Machine-learning estimates, not calculations

a fcc Pd (100)/cubic BAs (100) junction was studied in ML-predicted r2SCAN+rVV10 (remark: this method failed a lab check: work of separation), where its ideal work of separation (W_sep) equals 3.6 J/m^2. Within ML-predicted r2SCAN+rVV10, the Pt (111)/Ru-terminated RuSi (111) interface (remark: this method has passed no lab check, and failed one on pairs that react) is found to have a separation work of 3.8 J/m^2. Pm-3m HoTl(111) on Cmce P(010) was studied in ML-predicted r2SCAN+rVV10 (remark: this method failed a lab check: work of separation), where its ideal work of separation (W_sep) equals 1.8 J/m^2. an AlB2-type ThNi2 (0001)/rhombohedral InSe (0001) junction was studied in ML-predicted r2SCAN+rVV10 (remark: this method failed a lab check: work of separation), where its ideal work of separation (W_sep) equals 2 J/m^2. Within ML-predicted r2SCAN+rVV10, a tetragonal CuAl2 (101)/rhombohedral RbTmS2 (10-11) junction (remark: this method failed a lab check: work of separation) is found to have an ideal work of separation (W_sep) of 0.8 J/m^2. Os(0001) on C(110) (diamond structure) was studied in ML-predicted r2SCAN+rVV10 (remark: this method failed its lab check), where its separation work equals 5 J/m^2. Within ML-predicted r2SCAN+rVV10, a B2 YAg (100)/orthorhombic Pd7Se4 (100) junction is found to have an ideal work of separation (W_sep) of 4.2 J/m^2. Within ML-predicted r2SCAN+rVV10, Pm-3n Cr3Si(111) on P-4m2 CdZnTe2(100) [zincblende (110)] (remark: this method failed a lab check: work of separation) is found to have an ideal work of separation (W_sep) of 2 J/m^2.